Rough figures, taken from calculations and perturbed at random.

Estimated conduction band step from Mo$_{0.25}$W$_{0.75}$Se$_{2}$ to WTeSe for a WTeSe/Mo$_{0.25}$W$_{0.75}$Se$_{2}$ heterobilayer (approximate r²SCAN+rVV10 with HSE06 band edges): about -0.05 eV.
For a WSi$_{2}$N$_{4}$/Mo$_{0.5}$W$_{0.5}$Se$_{2}$ heterobilayer, approximate r²SCAN+rVV10 with HSE06 band edges gives the conduction band step from Mo$_{0.5}$W$_{0.5}$Se$_{2}$ to WSi$_{2}$N$_{4}$ as about 1.07 eV.
For the conduction band step from WSeS to HfSeS for HfSeS on WSeS, the approximate r²SCAN+rVV10 with HSE06 band edges value is about -0.7 eV.
The value we adopt for the approximate r²SCAN+rVV10 with HSE06 band edges conduction band step from ZrSeS to SnS of SnS on ZrSeS is 1.55 eV.
The predicted conduction band step from TiNBr to WSi$_{2}$N$_{4}$ for a WSi$_{2}$N$_{4}$/TiNBr heterobilayer (remark: unreliable, as it has next to no gap), using approximate r²SCAN+rVV10 with HSE06 band edges, is 1.98 eV.
Q: What is the approximate r²SCAN+rVV10 with HSE06 band edges conduction band step from MoSe$_{2}$ to PtSSe for a PtSSe/MoSe$_{2}$ heterobilayer? A: about -0.41 eV.
Using approximate r²SCAN+rVV10 with HSE06 band edges, we find that the conduction band step from MoSi$_{2}$N$_{4}$ to In$_{2}$Se$_{3}$-tet for an In2Se3-tet/MoSi$_{2}$N$_{4}$ heterobilayer is -0.73 eV.
Q: What is the approximate r²SCAN+rVV10 with HSE06 band edges conduction band step from MoSeS to ZrSSe for a ZrSSe/MoSeS heterobilayer? A: about -0.5 eV.
The predicted conduction band step from CdPSe$_{3}$ to SnSe$_{2}$ for a SnSe$_{2}$/CdPSe$_{3}$ heterobilayer, using approximate r²SCAN+rVV10 with HSE06 band edges, is -1.06 eV.
In the approximate r²SCAN+rVV10 with HSE06 band edges description of a Mo$_{0.25}$W$_{0.75}$S$_{2}$/HfSeS heterobilayer, the conduction band step from HfSeS to Mo$_{0.25}$W$_{0.75}$S$_{2}$ is about 1.02 eV.
For YOI on In2Se3-tet, we find the approximate r²SCAN+rVV10 with HSE06 band edges conduction band step from In$_{2}$Se$_{3}$-tet to YOI to be 1.54 eV.
When a GaS/ZrSSe heterobilayer is treated with approximate r²SCAN+rVV10 with HSE06 band edges, the conduction band step from ZrSSe to GaS is about 0.80 eV.
For reference, the approximate r²SCAN+rVV10 with HSE06 band edges conduction band step from MoSeS to Mo$_{0.25}$W$_{0.75}$Se$_{2}$ for a Mo$_{0.25}$W$_{0.75}$Se$_{2}$/MoSeS heterobilayer is about 0.8 eV.
The entry for a Mo$_{0.25}$W$_{0.75}$Te$_{2}$/HfSSe heterobilayer (remark: unreliable, as it has next to no gap) records the approximate r²SCAN+rVV10 with HSE06 band edges conduction band step from HfSSe to Mo$_{0.25}$W$_{0.75}$Te$_{2}$ as about 1.15 eV.
Checked the approximate r²SCAN+rVV10 with HSE06 band edges conduction band step from WSTe to ZrSe$_{2}$ for a ZrSe$_{2}$/WSTe heterobilayer (remark: unreliable, as it has next to no gap) and got about -1.55 eV.
As for a MgI$_{2}$/WSi$_{2}$N$_{4}$ heterobilayer, the conduction band step from WSi$_{2}$N$_{4}$ to MgI$_{2}$ with approximate r²SCAN+rVV10 with HSE06 band edges comes out at 0.8 eV.
In this work, the conduction band step from HfS$_{2}$ to CdCl$_{2}$ for a CdCl$_{2}$/HfS$_{2}$ heterobilayer at the approximate r²SCAN+rVV10 with HSE06 band edges level is about 1.22 eV.
The conduction band step from InSe to GeSe obtained with approximate r²SCAN+rVV10 with HSE06 band edges for a GeSe/InSe heterobilayer is about 1.06 eV.
